Estimates for ideal, clean interfaces

ML-predicted r²SCAN+rVV10 predicts that P-3m1 HfS2(0001) on a C2/m ZnV2O6(001) substrate has a work per unit area to separate the interface into two free surfaces of 0.25 J/m^2. ML-predicted r²SCAN+rVV10 gives Pm-3m ErMg(110) on a P21/c NdS2(100) substrate (remark: this method failed a lab check: work of separation) a work per unit area to separate the interface into two free surfaces of 1.77 J/m^2.